# Approximate values from a learned model for real and hypothetical materials (not simulated directly)

[ML-DFT (r2SCAN)] monoclinic C8H10CdClN5O2S2 (P2_1): zero point energy = 185 meV/atom
[ML-hybrid DFT (HSE06)] Mn6WVS8 (Pcca): birefringence = 0.188
[ML-DFT (r2SCAN)] rhombohedral BaZn2Sc2Ga2 (R-3m): absorption of a small sphere in water (700 to 1350 nm) = 4.09 μm²/μm³
[ML-r2SCAN + spin-orbit coupling] cubic Sr2TiSnO6 (Fm-3m): conduction spin splitting coefficient α = 0.0000 eV Å
[ML-DFT (r2SCAN)] orthorhombic Ba6Lu2In2Te3O21 (Pmn2_1): vibrational free energy (50 K) = 56.6 meV/atom
[ML-DFT (r2SCAN)] cubic Ca6Zn23C (Fm-3m): net moment = 0.000 μB/atom
[ML-DFT (r2SCAN)] orthorhombic MgPt4In (Cmmm): reflectance (650 nm) = 61.9 %
[ML-DFT (r2SCAN)] cubic Ca2InPb (Fm-3m): formation energy with spin-orbit coupling = -0.60 eV/atom
[ML-r2SCAN with HSE06 band edges] Y3O4Cl (Cmcm), O vacancy, in the growth that favours it most (remark: further charges may be stable): formation energy with Fermi level at valence band top (charge +2) = -7.07 eV
[ML-r2SCAN+U] trigonal MgMnTeO6 (P-31c), 300 K: isochoric heat capacity = 2.71 MJ/(m³ K)
[ML-DFT (r2SCAN)] monoclinic Ta2Zn3Pt15W2 (C2/m): lowest plasma frequency = 2.21 eV
[ML-hybrid DFT (HSE06)] SrMgSn2O6 (R3): estimated band gap with spin-orbit coupling = 4.06 eV
[ML-DFT (r2SCAN)] cubic Ho3Zn6Pd2 (Im-3m): elastic constant (C12) = 69 GPa
[ML-hybrid DFT (HSE06)] K2PdBr2Cl2 (C2/m): estimated band gap with spin-orbit coupling = 2.72 eV
[ML-DFT (r2SCAN)] Mg3Ir2CuGa2Al (P3m1): colour CIELAB (L*) = 79.0
[ML-r2SCAN+U] triclinic SrFe2(V2O7)2(0 0 1) slab (P-1): tensile surface stress averaged over directions = 0.18 N/m